Approximate values from a learned model for known or invented materials:

N2OTi2 in Iba2 by ML-DFT-HSE06 -> predicted band-gap energy 2.1 eV
Ir in Pm-3n, isolated Cr impurity by ML-DFT-r2SCAN -> heat of solution with respect to the pure elemental solute -0.8 eV
CrGe6MgNi7Sc2 in P2 by ML-DFT-r2SCAN -> room-temperature resistivity 80 μΩ-cm
SiGe (Ge fraction 0.09375)/SiGe (Ge fraction 0.3125) interface on a (110) GaAs substrate by ML-HSE06+SOC (remark: this method failed a lab check) -> conduction-band edge of Si0.6875Ge0.3125 above that of Si0.90625Ge0.09375 0.1 eV
NaTa0.25Sb0.75O3/NaSbO3 on LSAT(001) by an ML model of a dielectric-dependent hybrid+SOC (remark: this method failed a lab check) -> valence-band edge of NaTa0.25Sb0.75O3 above that of NaSbO3 0.1 eV
amorphous Hf79Al11La10 oxide by ML-r2SCAN+rVV10 (remark: a learned potential made the glass) -> ΔE_form -3.7 eV/atom
Ni18GaO38 in P-3 by ML-DFT-r2SCAN -> G-modulus 39 GPa
Li2GeTeO6 in R3, (01-15) surface by ML-r2SCAN+rVV10 -> γ_surf 1.3 J m⁻²
amorphous aluminum silicon tantalum oxynitride (Si/(Al+Si+Ta) = 0.29, Ta/(Al+Si+Ta) = 0.04, N/(N+O) = 0.3) by ML-DFT-r2SCAN (remark: a learned potential made the glass) -> energy of formation per atom -2.4 eV/atom
Nb3Ni in Cmmm, Ni migration by the vacancy mechanism, path: the easiest by ML-r2SCAN on a learned potential's paths -> barrier height for migration 1.1 eV
AsLaRuSe in P4/nmm, (001)-oriented surface by ML-DFT-r2SCAN -> vacuum work function 4.3 eV
AlGaAs (Al fraction 0.3125)/InGaAs (In fraction 0.25) interface on a (001) In0.125Ga0.875As substrate by ML-HSE06+SOC (remark: this method failed a lab check) -> conduction-band edge of In0.25Ga0.75As above that of Al0.3125Ga0.6875As -0.5 eV